Compound & Space group & Case & Method & Remark & Result \\
\hline
CaAgTiNbO6 & R3, #146 & O_Nb & ML-r2SCAN with HSE06 band edges & further charges may be stable & trap level E$_{t}$ − E$_{v}$ (+1/0) 0.80 eV \\
HfWRe & I4mm & - & ML-r2SCAN+rVV10 & - & bulk modulus K 251 GPa \\